At the ML-r²SCAN+rVV10 level, bilayer NbOsTe4 (remark: this method failed a lab check) shows a work of separation of 0.374 J/m². At the ML-r²SCAN+rVV10 level, bilayer InGeSe3 (remark: this method failed a lab check) shows a work of separation of 0.256 J/m². At the ML-r²SCAN+rVV10 level, bilayer ThTe2 (remark: this method failed a lab check) shows a work of separation of 0.255 J/m². At the ML-r²SCAN+rVV10 level, bilayer La₂I₅ (remark: this method failed a lab check) shows a work of separation of 0.222 J/m². According to ML-r²SCAN+rVV10, bilayer InGeTe₃ (remark: this method failed a lab check) has a work of separation of 0.264 J/m². At the ML-r²SCAN+rVV10 level, bilayer YS3 (remark: this method failed a lab check) shows a work of separation of 0.328 J/m². At the ML-r²SCAN+rVV10 level, bilayer PtTeSe (remark: this method failed a lab check) shows a work of separation of 0.387 J/m². According to ML-r²SCAN+rVV10, bilayer AgBiP₂S₆ (remark: this method failed a lab check) has a work of separation of 0.267 J/m².